Formula, Symmetry, Method, Rms Fermi velocity [×10⁵ m/s]
Sc6CoMn, "I4/mmm, tetragonal", ML-r2SCAN meta-GGA, 2.4
CuLa2Ti2Ge, "Pmc2_1, orthorhombic", ML-r2SCAN meta-GGA, 1.8
Y6IrSb2, P-62m, ML-r2SCAN meta-GGA, 2.7
Hf2GaSbW4C8, "R-3m, rhombohedral", ML-r2SCAN meta-GGA, 4.5